Estimates for ideal, clean interfaces

| crystal | functional | remark | W_sep [J m-2] |
|---|---|---|---|
| AlB2-type yttrium disilicide (10-10)/tetragonal germanium dioxide (100) interface | estimated r2SCAN+rVV10 | this method failed a lab check: work of separation | 1.98 |
| indium arsenide (111)A/lead sulfide (111) interface | estimated r2SCAN+rVV10 | - | 0.56 |
| manganese bismuth (10-10)/hexagonal boron nitride (0001) interface | estimated r2SCAN+rVV10 | this method failed a lab check: work of separation | 0.23 |
| Hf5Al3N(10-10)/Zr5Si3(10-10) interface | estimated r2SCAN+rVV10 | - | 4.19 |
| hafnium(10-11)/tin(110) interface | estimated r2SCAN+rVV10 | - | 2.78 |
| Mg(0001) on V2O5(001) (shcherbinaite structure) | estimated r2SCAN+rVV10 | this method failed a lab check: a work of adhesion's change between two substrates | 2.73 |
| P6/mmm LaGa2(10-11) on Pm-3m TbZn(110) | estimated r2SCAN+rVV10 | - | 1.98 |
| tetragonal yttrium disilicide (103)/V3B4(001) interface | estimated r2SCAN+rVV10 | - | 3.58 |
| tantalum hemicarbide (0001)/CuBSe2(101) interface | estimated r2SCAN+rVV10 | this method failed a lab check: work of separation | 2.76 |
| Im-3m Nb(110) on Pmmn Cu3Sn(100) | estimated r2SCAN+rVV10 | - | 3.38 |
| InGaSb2(112) [zincblende (110)]/cubic carbon(110) interface | estimated r2SCAN+rVV10 | - | 2.59 |
| praseodymium scandate (100)/zinc gallate (110) interface | estimated r2SCAN+rVV10 | - | 2.66 |
| TiGa3(101)/CaGeN2(110) interface | estimated r2SCAN+rVV10 | this method failed a lab check: work of separation | 2.08 |
| TiRe(100)/lithium peroxide (0001) interface | estimated r2SCAN+rVV10 | this method failed a lab check: work of separation | 7.21 |
| tantalum monoboride (010)/aluminum antimonide (110) interface | estimated r2SCAN+rVV10 | this method failed a lab check: work of separation | 3.19 |
| NbIr(101)/titanium monosilicide (110) interface | estimated r2SCAN+rVV10 | - | 4.01 |